ML-r²SCAN+rVV10 gives Rb3K3Se4S2 [P-62m] an estimated band-gap energy of 1.13 eV.
ML-DFT-r2SCAN predicts that a (011̄8)-oriented P₂Sc₅N₃ surface [R3̄m] has a WF of 3.58 eV.